Estimates from a network trained on simulations for real and hypothetical materials (not calculations):

formula, method, remark, ΔEf [eV per atom]
amorphous Sb33In16Se51, ML-r2SCAN+rVV10, a learned potential made the glass, -0.3